Rough figures, taken from calculations and perturbed at random

With approximate HSE06, we obtain for Be on Ga's site next to C on O's site in beta-Ga2O3 (space group C2/m) (remark: Be_Ga–C_O(+5) has rearranged away from the named sites; Be_Ga–C_O(+5) may not be converged) a charge-state transition level (5+/3+) referenced to the VBM of 1.8 eV.

Calculations on a pair made of an As-for-N substitution and a F-for-N substitution (As_{N}–F_{N}) in wurtzite GaN (space group P6_3mc) with approximate HSE06 yield a charge-state transition level (2+/0) under the CBM of 0.32 eV.

Calculations on a pair made of a Mg-for-Hf substitution and a W-for-Hf substitution (Mg_{Hf}–W_{Hf}) in baddeleyite-type HfO2 with approximate HSE06 yield a binding energy of the complex for (Mg_{Hf}-W_{Hf}) (q = -2) formed from Mg_{Hf} (q = -2) + W_{Hf} (q = 0) (energy cost of separating the pair) of 0.05 eV.

With approximate HSE06, we obtain for a pair made of antisite B on the N sublattice and H in an interstitial position (B_{N}–H_{i}) in h-BN (remark: B_N(+1) may not be converged) a binding energy of the complex for E_F at the VBM (energy cost of separating the pair) of -0.06 eV.